compound & functional & remark & average cation coordination number \\
\hline
melt-quenched amorphous SiO$_2$–La$_2$O$_3$–Ta$_2$O$_5$ (63.9 mol% SiO$_2$, 31.3 mol% La$_2$O$_3$, 4.8 mol% Ta$_2$O$_5$) & ML-r2SCAN+rVV10 & a learned potential made the glass & 5.67 \\